Surrogate-model predictions

[ML-estimated HSE06] monoclinic HfO2 (P21/c), Nb-on-Hf substitution next to In on the Hf sublattice (remark: shallow levels aren't counted): transition level above valence band (+1/0) = 0.35 eV
[ML-estimated HSE06] rutile TiO2 (P42/mnm), B on Ti's site next to Nb on Ti's site (remark: shallow levels aren't counted): ε(+2/+1) − E_V = 0.38 eV